Q: What does ML-PBEsol+U give for CoSiTe4 (space group P2_1, #4) (remark: without LO-TO splitting)?
A: The highest optical phonon frequency at Γ is 351 cm⁻¹.

Q: What does ML-r²SCAN give for FeSb3O6 (space group P63/mmc)?
A: The G-modulus is 21.0 GPa.

Q: What does ML-r2SCAN+rVV10 with HSE06 band edges give for a Mg (10-10) contact to monolayer MoS2 (remark: this method failed a lab check)?
A: The electron injection barrier is 0.35 eV.

Task: estimate the ML-r²SCAN result for GaClF2 (space group P4/ncc, #130) (at T = 300 K).
Answer: kL (no isotope scattering) 4.9 W/(m K)

Task: estimate the ML-r²SCAN result for a (101) slab of Pd4Ga3As4 (space group Immm, #71).
Answer: electron work function 4.72 eV

Q: What does ML-r²SCAN give for amorphous Si54Y46 oxide (remark: a learned potential made the glass)?
A: The predicted Eg including tail states is 4.67 eV.

Task: estimate the ML-r2SCAN+U result for SrMgMn2P4O14 (space group C2).
Answer: G-modulus 44.4 GPa

Q: What does ML-r2SCAN+U give for NiCaO3 (space group P1, #1)?
A: The average linear thermal expansivity at T = 300 K is 9.1 10⁻⁶/K.

Q: What does ML-r2SCAN+rVV10 give for Bi6FeCdTe11 (space group R-3m, #166) (remark: without LO-TO splitting)?
A: The highest optical phonon frequency at Γ is 155 cm⁻¹.

Q: What does ML-r²SCAN give for the CuAl–GaN (000-1) interface?
A: The interfacial energy is 0.27 J/m².

Task: estimate the ML-r²SCAN result for TiMoC2 (space group P21/c).
Answer: room-temperature resistivity 53 micro-ohm cm

Q: What does ML-HSE06 with spin–orbit coupling give for the InxGa1−xAs (x = 0.4375)/In0.4375Al0.5Ga0.0625As0.375P0.625 heterojunction grown on In0.5Al0.5As(001) (remark: this method failed a lab check)?
A: The CBM of In0.4375Al0.5Ga0.0625As0.375P0.625 relative to In0.4375Ga0.5625As is 0.70 eV.

Q: What does ML-r2SCAN+rVV10 with HSE06 band edges give for Im-3m Nb(110) on Fm-3m RbF(100) (remark: this method failed a lab check)?
A: The electron injection barrier is 0.97 eV.

Task: estimate the ML-HSE result for FeBr2F (space group P312, #149).
Answer: ε_inf 4.24

Q: What does ML-r2SCAN+U give for the (311) surface of Nd2Ti2O7 (space group Fd-3m) (from the bulk band edges) (remark: 4f levels left out)?
A: The valence band maximum below the vacuum level is 6.26 eV.

Q: What does ML-RPBE give for a (11-1) slab of SnK5P3 (space group P2_1/c, #14)?
A: The RPBE adsorption energy of H is 0.17 eV.